Predictions of a model fitted to DFT for known or invented materials (not calculations):

## Ga4TaNb3O16 [Pm]
ML-DFT-r2SCAN results
shear modulus G: 71 GPa

## AlMn4 [Im-3m]
ML-DFT-r2SCAN results
shear modulus G: 55 GPa

## orthorhombic BaSnSb2S6 [#19]
ML-r2SCAN+rVV10 results
shear modulus G: 15.1 GPa

## orthorhombic BaLu2ZnO5 [#62]
ML-DFT-r2SCAN results
shear modulus G: 73 GPa

## Hf2TiGa2 [P4/mbm]
ML-DFT-r2SCAN results
shear modulus G: 84 GPa

## rhombohedral Y3NiIn3Sn2 [#160]
ML-DFT-r2SCAN results
shear modulus G: 41.5 GPa

## orthorhombic Al2GeLi [#26]
ML-DFT-r2SCAN results
shear modulus G: 35.3 GPa

## monoclinic Co2Si34Bi3As3 [#12]
ML-DFT-r2SCAN results
shear modulus G: 48.0 GPa

## monoclinic YbZn2Fe3F16 [#12]
ML-DFT-r2SCAN results
shear modulus G: 34.2 GPa

## monoclinic CsIn3O2N2 [#11]
ML-r2SCAN+rVV10 results
shear modulus G: 29.9 GPa

## tetragonal KIn2Ga2 [#139]
ML-DFT-r2SCAN results
shear modulus G: 22.1 GPa

## monoclinic V2Si6Ge3Pd4Rh9 [#7]
ML-DFT-r2SCAN results
shear modulus G: 75 GPa